Surrogate-model predictions

crystal, functional, remark, work of separation W_sep [J/m^2]
rhombohedral MoS2(0001)/rhombohedral Th3N4(0001) interface, ML-estimated r2SCAN+rVV10, -, 0.56
monoclinic Ni3Sn4(001)/cubic YMg(100) interface, ML-estimated r2SCAN+rVV10, -, 2.53
orthorhombic ScAlN2(010) [wurtzite (10-10)]/trigonal HfSe2(0001) interface, ML-estimated r2SCAN+rVV10, -, 0.78
cubic KBr(110)/cubic SnTe(110) interface, ML-estimated r2SCAN+rVV10, -, 0.45
fcc Ag(111)/rhombohedral CrI3(0001) interface, ML-estimated r2SCAN+rVV10, this method failed a lab check: work of separation, 0.5
I4/mmm NbGa3(112) on Pcca BiGaO3(001), ML-estimated r2SCAN+rVV10, this method failed a lab check: work of separation, 1.35
trigonal Ni2In3(01-11)/hexagonal Y5Ge3(10-10) interface, ML-estimated r2SCAN+rVV10, -, 2.13
CsCl-type LiTl(110)/tetragonal InGaP2(112) [zincblende (110)] interface, ML-estimated r2SCAN+rVV10, this method failed a lab check: work of separation, 1.02
Im-3m Cs(111) on F-43m ZnTe(111)B, ML-estimated r2SCAN+rVV10, this method failed a lab check: work of separation, 0.93
MAX-phase Ti2AlN(0001)/orthorhombic RuGa2(001) interface, ML-estimated r2SCAN+rVV10, this method failed a lab check: work of separation, 4.5
cubic TaC(100)/cubic LaPd3(100) interface, ML-estimated r2SCAN+rVV10, -, 2.63
olivine-type BeAl2O4(100)/tetragonal KAgO(110) interface, ML-estimated r2SCAN+rVV10, -, 1.44
C15 MgCu2(100)/anti-Ruddlesden–Popper Ca4Bi2O(001) interface, ML-estimated r2SCAN+rVV10, this method failed a lab check: work of separation, 1.61
tetragonal VNi3(001)/α-MoB(001) interface, ML-estimated r2SCAN+rVV10, -, 5.86
Pd(001) on AlN(11−20) (wurtzite structure), ML-estimated r2SCAN+rVV10, this method failed its lab check, 2.46
I4/mcm TiSb2(110) on P-6m2 WC(11-20), ML-estimated r2SCAN+rVV10, -, 3.39
cubic LaPd3(111)/fcc Al(100) interface, ML-estimated r2SCAN+rVV10, -, 2.63
half-Heusler LiZnP(110)/fluorite CaF2(110) interface, ML-estimated r2SCAN+rVV10, -, 1.21
P6/mmm NbB2(10-11) on I4/mmm TiH2(101), ML-estimated r2SCAN+rVV10, -, 2.53
cubic V3Si(100)/α-V3S(100) interface, ML-estimated r2SCAN+rVV10, -, 4.87
Pm-3m CoAl(110) on Fm-3m PtIn2(111), ML-estimated r2SCAN+rVV10, -, 2.21
cubic TiIr3(110)/cubic ErAuSn(110) interface, ML-estimated r2SCAN+rVV10, this method failed a lab check: work of separation, 3.79
Pm-3m CoGa(110) on R-3m Bi2Se3(0001), ML-estimated r2SCAN+rVV10, this method failed a lab check: work of separation, 0.77
α-Pa(101)/L12 VIr3(111) interface, ML-estimated r2SCAN+rVV10, -, 5.28